Machine-learning estimates, not calculations

## SiC in F-43m, Ti atom at an interstitial site in the 0 charge state, 3C
ML-r2SCAN results
energy barrier for diffusion (excluding formation): 2.18 eV